Q: What does an ML model of a dielectric-dependent hybrid with spin–orbit coupling give for the β-Al0.25In0.25Ga1.5O3/β-Ga1.75In0.25O3 heterojunction (substrate: β-Al1.5In0.5O3(001)) (remark: this method failed a lab check)?
A: The hole barrier from the first layer into the second is 0.01 eV.

Task: estimate the ML model of a dielectric-dependent hybrid with spin–orbit coupling result for the silver niobate/Sr0.5Pb0.5Zr0.25Sn0.75O3 heterojunction (substrate: PrScO3(001)) (remark: this method failed a lab check).
Answer: hole barrier from the first layer into the second 0.20 eV